Estimates for ideal, clean interfaces

With ML-estimated r²SCAN+rVV10, we obtain for the fcc Pb(100)/tetragonal BaO2(001) interface (remark: this method failed a lab check: work of separation) a work of separation (WoS) of 0.47 J m-2.
With ML-estimated r²SCAN+rVV10, we obtain for the fcc Ac(111)/tetragonal Sr4As2O(001) interface (remark: this method failed a lab check: work of separation) a work of separation (WoS) of 0.83 J m-2.
Calculations on F-43m ZnTe(100) on Pnma LaAsTe(101) with ML-estimated r²SCAN+rVV10 yield a work of separation (WoS) of 0.51 J m-2.
Calculations on the cubic SrTl(110)/monoclinic Cu2GeSe3(010) interface with ML-estimated r²SCAN+rVV10 (remark: this method failed a lab check: work of separation) yield a work of separation (WoS) of 1.59 J m-2.